Neural-network predictions for materials that may not exist (not first-principles results)

We ran ML-HSE06 hybrid DFT on a zirconium dopant on an yttrium site in YAgMgF6 (P42nm, no. 102) (remark: further charges may be stable) and found that its charge-state transition level (+/0) referenced to the VBM is 4.17 eV. We ran ML-r2SCAN meta-GGA on La2Pt4AuGe3 (P-4m2, no. 115) and found that its estimated VBM–CBM gap is 0.00 eV. When Na6BrCl5 (C2/m, no. 12) is calculated with ML-r2SCAN meta-GGA, the ion-clamped dielectric constant (r²SCAN) is 2.48. When the (210) Sr6YSi3B3O18 surface (P-1, no. 2) (from the bulk band edges) is calculated with ML-r2SCAN meta-GGA, the ionisation energy is 6.03 eV. We ran ML-DFT (PBEsol) on the (10-11) Ca2Pt3As surface (R-3m, no. 166) and found that its work function Φ is 2.99 eV. We ran ML-r2SCAN meta-GGA on Ca3Cu2N2O11 (C2, no. 5) and found that its formation energy from the elements is -1.49 eV atom⁻¹. When an arsenic dopant on a phosphorus site in HgP2 (Pna21, no. 33) (under the most favorable growth conditions for the defect) is calculated with ML-r2SCAN with HSE06 band edges (remark: further charges may be stable), the defect formation energy E^f for a mid-gap Fermi level is 0.08 eV. We ran ML-HSE06 with spin–orbit coupling on the junction between AlGaSb (12.5% Al) and Al0.9375Ga0.0625As0.25Sb0.75 (substrate: GaSb(110)) (remark: this method failed a lab check) and found that its valence band offset ΔE_v (positive if lower in the second layer) is 0.47 eV. When a-Ge0.73Ga0.27O1.87 is calculated with ML-r2SCAN+rVV10 (remark: a learned potential made the glass), the volumetric mass density is 4.02 g/cm3. When the (010) Mn2WC3 surface (Pnma, no. 62) is calculated with ML-r2SCAN meta-GGA, the work function Φ is 4.20 eV. We ran ML-r2SCAN+U on Ba2MnGe2O7 (I-4m2, no. 119) and found that its CBM effective mass is 0.44 m_e. When Y5FeSi4 (P4/mmm, no. 123) is calculated with ML-r2SCAN meta-GGA, the G is 46.7 GPa. When the junction between β-(In0.125Ga0.875)2O3 and β-(Al0.625Ga0.375)2O3 (substrate: β-Al0.5In0.25Ga1.25O3(010)) is calculated with an ML model of a dielectric-dependent hybrid with spin–orbit coupling (remark: this method failed a lab check), the valence band offset ΔE_v (positive if lower in the second layer) is 0.03 eV. We ran ML-r2SCAN meta-GGA on the (010) Sr2Tc3 surface (Cmcm, no. 63) and found that its work function Φ is 2.57 eV. We ran ML-r2SCAN meta-GGA on the (111) YAgOS surface (Pcca, no. 54) and found that its ionisation energy is 5.03 eV. We ran ML-r2SCAN+rVV10 on amorphous Hf40Sr33Si15Nb12 oxide (remark: a learned potential made the glass) and found that its per-atom formation energy is -3.41 eV atom⁻¹. We ran ML-r2SCAN meta-GGA on the a-ZrO2–crystalline Mo3TiN4 interface (remark: a learned potential made the glass) and found that its work per unit area to separate the interface without relaxation is 2.19 J/m2. We ran ML-r2SCAN+rVV10 with HSE06 band edges on C2/c Bi2Se3O10(100) on P63mc CdS(11-20) and found that its valence band offset ΔE_v (positive if lower in the substrate) is -1.76 eV. We ran ML-r2SCAN with HSE06's shift on a-Se0.84In0.06Sb0.05Te0.05 (remark: a learned potential made the glass; this method failed a lab check) and found that its estimated E_Tauc is 1.16 eV. We ran ML-r2SCAN+rVV10 with HSE06 band edges on the In(101)/YAlO3(001) interface and found that its electron Schottky barrier is 3.24 eV. When the (100) surface of Ba3Au4P2 (C2/m) is calculated with ML-r2SCAN+rVV10, the specific surface energy is 0.90 J/m2. When Sr2LuSbO6 (Fm-3m) is calculated with ML-r2SCAN meta-GGA, the CBM effective mass is 0.38 m_e. When Sr2MgZn2CdAs4 (P21212, no. 18) is calculated with ML-r2SCAN+rVV10, the isotopically pure average lattice thermal conductivity at 300 K (r2SCAN, BTE) is 1.73 W/m·K. When an Y2C contact on Ga2AsSb(001) is calculated with ML-r2SCAN with HSE06 band edges (remark: this method failed a lab check), the electron Schottky barrier is -0.21 eV.